Na2Cr2O7 in Cmce, at 300 K / ML-r2SCAN / phonon thermal diffusivity 0.53 mm²/s
Li3YTa2Nb2O10 in P-3, #147, at 300 K / ML-r2SCAN / phonon thermal diffusivity 3.29 mm²/s
Mg3ZnMoPbO8 in Cc, #9, at 300 K / ML-r2SCAN+U / phonon thermal diffusivity 0.75 mm²/s
CrSn(PO4)2 in P21/m, #11, at 300 K / ML-r2SCAN+U / phonon thermal diffusivity 2.21 mm²/s
Ni3OsO6 in R3, #146, at 300 K / ML-r2SCAN+U / phonon thermal diffusivity 2.96 mm²/s
BaMo2TeO9 in P21/c, #14, at 300 K / ML-r2SCAN / phonon thermal diffusivity 0.53 mm²/s
AgCuHgSiSe4 in I-4, #82, at 300 K / ML-r2SCAN+rVV10 / phonon thermal diffusivity 0.371 mm²/s
La2YNdO6 in P21/c, #14, at 300 K / ML-r2SCAN / phonon thermal diffusivity 0.73 mm²/s
Sr6Mg7H26 in Immm, #71, at 300 K / ML-r2SCAN / phonon thermal diffusivity 1.95 mm²/s
Rb2GeSi3O9 in P63/m, at 300 K / ML-r2SCAN / phonon thermal diffusivity 1.83 mm²/s
Ca2ZnP2 in Cmc21, at 300 K / ML-r2SCAN+rVV10 / phonon thermal diffusivity 1.78 mm²/s
SrCa2ZnSiN4 in P1, #1, at 300 K / ML-r2SCAN / phonon thermal diffusivity 1.75 mm²/s
Al3Ga3Te4Se4 in P4/mmm, #123, at 300 K / ML-r2SCAN / phonon thermal diffusivity 2.41 mm²/s
Sr2Mg2ZnCdSb4 in Pmn21, at 300 K / ML-r2SCAN+rVV10 / phonon thermal diffusivity 0.88 mm²/s
CsNbSe3 in Cmc21, #36, at 300 K / ML-r2SCAN / phonon thermal diffusivity 0.77 mm²/s
Lu2SiO5 in Cmc21, #36, at 300 K / ML-r2SCAN / phonon thermal diffusivity 2.35 mm²/s
K2Sb2SeS3 in P1, #1, at 300 K / ML-r2SCAN+rVV10 / phonon thermal diffusivity 0.47 mm²/s
MgGa2TeO6 in C2/c, #15, at 300 K / ML-r2SCAN / phonon thermal diffusivity 2.77 mm²/s
Ca4SbNTe in Cmcm, #63, at 300 K / ML-r2SCAN+rVV10 / phonon thermal diffusivity 2.58 mm²/s
Zn3WN4 in C2/m, #12, at 300 K / ML-r2SCAN / phonon thermal diffusivity 7.9 mm²/s
NdYPa2O8 in Pca21, #29, at 300 K / ML-r2SCAN / phonon thermal diffusivity 1.90 mm²/s
MgCo2Cl8 in P21/c, #14, at 300 K / ML-r2SCAN / phonon thermal diffusivity 0.60 mm²/s
U2TiPo3Se8O6 in Ia-3, #206, at 300 K / ML-r2SCAN / phonon thermal diffusivity 0.54 mm²/s
Sm2O2(O2) in C2/m, at 300 K / ML-r2SCAN / phonon thermal diffusivity 5.4 mm²/s
W2SeO3 in Pm, #6, at 300 K / ML-r2SCAN+rVV10 / phonon thermal diffusivity 17.8 mm²/s
As6PtSe10 in R-3m, at 300 K / ML-r2SCAN+rVV10 / phonon thermal diffusivity 0.91 mm²/s
Na2InGaTe4 in P-1, at 300 K / ML-r2SCAN+rVV10 / phonon thermal diffusivity 0.392 mm²/s
HF2 in Pbca, #61, at 300 K / ML-r2SCAN / phonon thermal diffusivity 0.95 mm²/s
Na2MnNb6Cl18 in R-3, #148, at 300 K / ML-r2SCAN+U / phonon thermal diffusivity 0.57 mm²/s
K2GeSi3O9 in P63/m, #176, at 300 K / ML-r2SCAN / phonon thermal diffusivity 1.58 mm²/s
IrPTe in P213, #198, at 300 K / ML-r2SCAN / phonon thermal diffusivity 18.0 mm²/s
Cs7TaP4 in Pmn21, #31, at 300 K / ML-r2SCAN+rVV10 / phonon thermal diffusivity 0.370 mm²/s